Output of a DFT surrogate for known or invented materials (not simulated directly).

With ML-r²SCAN, we obtain for KMgVO4 [C222] an average linear thermal expansion coefficient at 300 K of 14.6 ppm/K. Calculations on LaY3Ni2C4 [P-62m] with ML-r2SCAN, quasi-harmonic to first order yield a direction-averaged linear expansion coefficient α_L(300 K) computed with the r2SCAN functional of 8.5 ppm/K. Calculations on ScIrSb2 [P4/nmm] with ML-r²SCAN yield an average linear thermal expansion coefficient at 300 K of 13.4 ppm/K. Calculations on SnOS [Pca21] with ML-r2SCAN, quasi-harmonic to first order yield a direction-averaged linear expansion coefficient α_L(300 K) computed with the r2SCAN functional of 9.3 ppm/K.